Al₃N₁₃Sr₁₇Te₂ in #1 (evaluated at temperature T = 300 K) was studied in ML-r²SCAN, where its isochoric heat capacity equals 1.66 MJ/(m³ K).
a film of cubic Mg₂Si(111) on orthorhombic Cu₂MgSiSe₄(010) was studied in ML-r²SCAN+rVV10, where its shortest distance across equals 2.36 Å.